Surrogate-model predictions

We ran ML-HSE06 on molybdenum replacing a gallium atom next to substitutional tin on the gallium sublattice in wurtzite GaN and found that its binding energy for Mo_Ga(+3) + Sn_Ga(+1) → Mo_Ga–Sn_Ga(+4) is -1.45 eV.
When La on the B site paired with Si in place of one B atom in bulk hexagonal BN is calculated with estimated HSE06, the binding energy (positive if they attract) (La_B(0) + Si_B(-1) → La_B–Si_B(-1)) is 1.19 eV.
When phosphorus replacing an oxygen atom next to selenium at an oxygen site in monoclinic ZrO2 is calculated with surrogate HSE06, the binding energy (positive if they attract) (between neutral defects) is 0.71 eV.
We ran ML-predicted HSE06 on the Te_Ge-F_i pair in germanium and found that its neutral binding energy is 1.54 eV.
When Al on Sn's site next to C on O's site in cassiterite (SnO2) is calculated with ML-estimated HSE06, the binding energy associated with Al_Sn(-1) + C_O(+2) → Al_Sn–C_O(+1) is 1.57 eV.
We ran ML-predicted HSE06 on a nearest-neighbor pair of an extra, interstitial O atom and P replacing a Ga atom in zinc-blende GaAs and found that its reaction energy gain for P_Ga(+2) + O_i(0) → P_Ga–O_i(+2) is 0.28 eV.
When interstitial N and La on the Hf sublattice side by side in monoclinic HfO2 is calculated with ML-HSE06, the energy released by the reaction La_Hf(0) + N_i(+3) → La_Hf–N_i(+3) is 0.79 eV.
We ran estimated HSE06 on In on Al's site next to Zn on Al's site in wurtzite AlN (P63mc) and found that its binding energy (positive if they attract) (In_Al(0) + Zn_Al(0) → In_Al–Zn_Al(0)) is 0.03 eV.
When the As-on-Si substitution adjacent to the K interstitial in 4H-SiC is calculated with ML-HSE06, the binding energy (positive if they attract) (As_Si(+1) + K_i(+1) → As_Si–K_i(+2)) is -0.44 eV.
When Cl on O's site next to Ga on O's site in Cu2O (Pn-3m) is calculated with estimated HSE06, the binding energy (positive if they attract) (Fermi level at the conduction band's bottom) is -0.03 eV.
We ran ML-HSE06 on interstitial Be paired with an O_i interstitial in low quartz (SiO2) and found that its binding energy evaluated at mid-gap is 3.67 eV.
When the H_i-Na_i complex in C (Fd-3m) is calculated with ML-HSE06, the binding energy of the neutral pair is 3.52 eV.